# Approximate values from a learned model for materials that may not exist (not simulated directly)

[ML-r²SCAN] Ce4In3Re3Pd2O18 in Im-3m: bare plasma frequency ω_pl = 0.82 eV
[ML-r²SCAN+rVV10 with HSE06 band edges] Pnma SrCaSn(100) on P42/mnm SnO2(100): VBO (SrCaSn relative to SnO2) = 3.59 eV
[ML-r²SCAN+U] Cs8Mo3O12(AsO4) in P2_1: average electron effective mass = 26.1 mₑ
[ML-DD-RSH-CAM] zirconium titanate in P2/c, vanadium-for-Ti substitution (remark: further charges may be stable): donor level (1+/0) above E_v = 2.17 eV
[ML-r²SCAN] NbIr2 in Cmmm: bulk modulus B = 315 GPa
[ML-r²SCAN] Pb3Zr6Hf4 in P-6m2, (0001) face: vacuum work function = 3.95 eV
[ML-r²SCAN] Ag3RhF6 in P21/c: average electron effective mass = 0.56 mₑ
[ML-r²SCAN] amorphous SiO2/HfO2 with a mixed-oxide dipole layer (50% Ca, 50% Tc) (remark: a learned potential made the glass; this method failed a lab check; the HfO2 is largely crystalline): threshold voltage shift ΔV_th = -0.570 V
[ML-r²SCAN, without spin-orbit coupling, over all directions] BaRa3Mg16O20 in I4/m: average electron effective mass = 0.41 mₑ
[ML-HSE06 with spin–orbit coupling] In0.6875Al0.3125As/Al0.25Ga0.75As0.4375Sb0.5625 on InP(110) (remark: this method failed a lab check): CBO (Al0.25Ga0.75As0.4375Sb0.5625 relative to In0.6875Al0.3125As) = 0.44 eV
[an ML model of a learned potential] amorphous Si90Sc10 oxide: density ρ = 2.27 g/cm3
[ML-r²SCAN+rVV10 with HSE06 band edges] monolayer PtSe2 on In(101) (remark: this method failed a lab check): electron injection barrier = 0.62 eV
[ML-r²SCAN] Nb5B3 in Pnma, one boron and one niobium atom with their lattice sites swapped, charge: 0: site-exchange energy for two neighboring atoms = 7.42 eV
[ML-r²SCAN] ScPt3 on GaN(10-10): interface energy E_int = 1.15 J m⁻²
[ML-r²SCAN] amorphous Al84La11Zr5 oxide (remark: a learned potential made the glass): low-frequency dielectric constant = 11.2
[ML-r²SCAN] ZrAlCuSnPt2 in Pmmn: rigidity modulus = 49 GPa